Surrogate-model predictions

Yttrium on the hafnium site neighboring beryllium on the hafnium site in ordered Hf0.5Zr0.5O2 in Pc (ordered alloy structure) was studied in ML-HSE06 hybrid DFT (remark: shallow levels aren't counted), where its (+/0) level's depth below the conduction band minimum equals 4.79 eV.
Fluorine in an interstitial position neighboring cobalt in an interstitial position in diamond cubic Si in Fd-3m was studied in estimated HSE06 hybrid DFT (remark: shallow levels aren't counted), where its (2+/0) level's depth below the conduction band minimum equals 0.88 eV.
A tellurium substitutional neighboring an arsenic substitutional in diamond-cubic Ge in Fd-3m was studied in estimated HSE06 hybrid DFT (remark: shallow levels aren't counted), where its (2+/+) level's depth below the conduction band minimum equals 0.54 eV.
Zirconium on the carbon site neighboring magnesium on the silicon site in 4H-SiC in P6_3mc was studied in estimated HSE06 hybrid DFT (remark: shallow levels aren't counted), where its (2+/+) level's depth below the conduction band minimum equals 2.28 eV.
Sulfur on the oxygen site neighboring phosphorus on the hafnium site in monoclinic HfO2 was studied in ML-HSE06 hybrid DFT (remark: shallow levels aren't counted), where its (5+/3+) level's depth below the conduction band minimum equals 4.11 eV.
Within estimated HSE06 hybrid DFT, Mn on Si's site next to Ti on Hf's site in HfSiO4 in I41/amd (remark: shallow levels aren't counted) is found to have a (2-/3-) level's depth below the conduction band minimum of 2.57 eV.
F on N's site next to In on B's site in h-BN in P63/mmc was studied in ML-predicted HSE06 hybrid DFT (remark: shallow levels aren't counted), where its (+/0) level's depth below the conduction band minimum equals 2.94 eV.
Within ML-estimated HSE06 hybrid DFT, chlorine in an interstitial position neighboring tantalum on the beryllium site in wurtzite BeO in P6_3mc (remark: shallow levels aren't counted) is found to have a (2+/+) level's depth below the conduction band minimum of 5.49 eV.